monoclinic Ag$_{3}$IrF$_{7}$ (space group Cm, no. 8) by ML-HSE06 => predicted minimum direct band gap 1.63 eV
I4/mmm Rb2CaH4(001) on Fdd2 Au2O3(110) by ML-r2SCAN+rVV10 with HSE06 band edges => E$_{c}$(film) - E$_{c}$(substrate) 1.59 eV
Cr2Ga4Mo3S6O30 (space group Pnma) by ML-r2SCAN => slope of E$_{g}$ versus pressure 0 meV/GPa
monoclinic La$_{2}$RuCu$_{2}$ (space group C2/m, no. 12) by ML-r2SCAN => spectral reflectance R(λ) at 550 nm 56.3 %